## FeAl2O4 (space group I-4, #82)
ML-HSE06 hybrid DFT results
remark: without LO-TO splitting
highest Γ-point phonon frequency: 845 cm^-1

## Nd2V2O4(SeO3)4·H2O (space group C2/c)
ML-HSE06 hybrid DFT results
remark: 4f levels left out
estimated energy band gap: 4.0 eV

## RbSn(SeO4)F (space group P-1)
ML-r2SCAN meta-GGA results
bulk modulus B_0: 27 GPa

## RbCeGeS4 (space group P2_1/m, #11)
ML-r²SCAN+rVV10 results
CBM effective mass: 17 m0

## ZrS3 monolayer supported on Au(110)
ML-r²SCAN+rVV10 with HSE06 band edges results
remark: this method failed a lab check
Schottky barrier Φ_n: 0.1 eV

## Gd3Au5O12 (space group C2/c)
ML-r2SCAN meta-GGA results
electronic dielectric constant: 6.2

## ordered Sr0.25Ca0.75O (space group Cmmm, #65), (111) facet
ML-r2SCAN meta-GGA results
ionisation energy: 4.0 eV

## amorphous (Ta2O5)0.291(Nb2O5)0.283(TiO2)0.299(SiO2)0.126
ML-r2SCAN meta-GGA results
remark: a learned potential made the glass
low-frequency dielectric constant: 20

## amorphous (TeO2)0.765(Bi2O3)0.167(Ta2O5)0.068
ML-r²SCAN+rVV10 results
remark: a learned potential made the glass
energy of formation from the elements: -1.4 eV atom⁻¹

## Ba4GeSiSe8 (space group Pmc2_1, #26)
ML-r²SCAN+rVV10 results
estimated energy band gap: 2.0 eV

## WO3 (space group R3c, #161), (11-20) facet, from the bulk band edges
ML-HSE06 hybrid DFT results
ionisation energy: 9.9 eV

## BaCoO2Br (space group Pnma, #62)
ML-r2SCAN meta-GGA results
static relative permittivity: 11

## La3InTe6 (space group Cmc2_1, #36)
ML-r2SCAN meta-GGA results
shear modulus μ: 16 GPa

## ErBr3 (space group R-3c, #167)
ML-r²SCAN, without spin-orbit coupling, over all directions results
CBM effective mass: 1.1 m0

## amorphous (SiO2)0.571(Y2O3)0.236(Al2O3)0.193
ML-HSE06 hybrid DFT results
remark: a learned potential made the glass
estimated gap with tail states: 5.7 eV

## Sb(0001) on corundum-structured Al2O3(0001)
ML-r²SCAN+rVV10 results
remark: this method failed a lab check
work of separation W_sep: 0.4 J m⁻²

## Ag2Mg2SiO5 (space group C2, #5)
ML-r²SCANh results
static relative permittivity: 8

## RuGaAs4 (space group P4_1, #76), (210) facet
ML-r2SCAN meta-GGA results
γ_surf: 0.9 J m⁻²

## K3La2USe6 (space group C2/m, #12), 300 K
ML-r2SCAN meta-GGA results
k_L (no isotope scattering): 2.9 W m-1 K-1

## Sr5Ca3Mn7AlO24 (space group Cm, #8)
ML-r²SCAN+U results
E_form: -2.6 eV atom⁻¹

## PrMg(100) (Pm-3m) on top of BN(100) (F-43m)
ML-r²SCAN+rVV10 results
remark: this method failed a lab check
work of separation W_sep: 3.3 J m⁻²

## BeFe2HgSe4 (space group Pnna)
ML-HSE06, on the structure from r²SCANh results
ε_∞ (HSE06): 7.6

## Bi2O2Te(112) (I4/mmm) on top of Al2O3(01-12) (R-3c)
ML-r²SCAN+rVV10 results
remark: this method failed a lab check
work of separation W_sep: 0.8 J m⁻²

## CuGaSeS (space group I2_12_12_1, #24), silicon atom occupying a gallium lattice site (Si_Ga), growth conditions giving the lowest defect formation energy
ML-r²SCAN with HSE06 band edges results
remark: further charges may be stable
formation energy ΔE_f with the Fermi level at the center of the bandgap: 0.6 eV